Calculated results with some random noise added

approximate r2SCAN gives migration of the hydrogen interstitial in bcc Nb (Im-3m) a 3D migration barrier of 0.4 eV.

approximate HSE06 gives migration of the silver interstitial in ordered crystalline InGaZnO4 (P2/m) (charge state +1) an Em along [0 1 0] of 0.17 eV.

approximate HSE06 predicts that Hf migration by the vacancy mechanism in Al2O3 (R-3c) (corundum, on Al's site, paired with a vacancy of Al, charge -2) has a 2D migration barrier in the (0 0 1) plane of 2.25 eV.

approximate r2SCAN gives migration of the carbon interstitial in rhombohedral LiTaO3 (R3c) (charge state -2) (remark: The lowest form's or the saddle's largest moves, in the smaller cell and then in HSE06, add up to over 0.8 Å, so HSE06's value is less sure) a 3D migration barrier of 1.07 eV.

approximate r2SCAN predicts that migration of the titanium interstitial in zinc blende ZnSe (F-43m) (charge state +2, unpaired electrons: 2) (remark: The search reached its limit of time before it had tried every likely hop, so a lower path is likelier than usual) has a 3D migration barrier of 1.64 eV.

approximate r2SCAN predicts that P migration by the interstitial mechanism in SiGe (F-43m) (ordered zinc-blende, charge -1) has a 3D migration barrier of 0.84 eV.

approximate HSE06 gives migration of the carbon interstitial in orthorhombic Si2N2O (Cmc2_1) (charge state 0) (remark: At the highest saddle the closed shell isn't the lowest electronic state) a 3D migration barrier of 3.43 eV.

approximate r2SCAN gives migration of the potassium interstitial in zinc blende AlAs (F-43m) (charge state +1) a 3D migration barrier of 1.3 eV.

approximate r2SCAN predicts that migration of the tungsten interstitial in rutile GeO2 (P4_2/mnm) (charge state +6) (remark: r2SCAN's barrier changed by -0.87 eV from the smaller supercell to the larger, so it may not be converged in the cell's size; In r2SCAN a form with the displaced host atom further from the guest, or the host further rearranged, lies up to 0.9 eV below the lowest compact form) has an Em along [0 0 1] of 2.04 eV.

approximate r2SCAN gives migration of the sodium interstitial in 4H-SiC (P6_3mc) (charge state +1) a 2D migration barrier in the (0 0 1) plane of 2.94 eV.

approximate r2SCAN predicts that migration of the bromine interstitial in monoclinic HfO2 (P2_1/c) (charge state -1) (remark: The r2SCAN search in 240 sites also met a path whose top is at only about 1.2 eV) has a 2D migration barrier in the (1 0 0) plane of 1.32 eV.

approximate r2SCAN predicts that migration of the iron interstitial in diamond-cubic Si (Fd-3m) (charge state +1, unpaired electrons: 3) (remark: The lowest form's or the saddle's largest moves, in the smaller cell and then in HSE06, add up to over 0.8 Å, so HSE06's value is less sure) has a 3D migration barrier of 0.77 eV.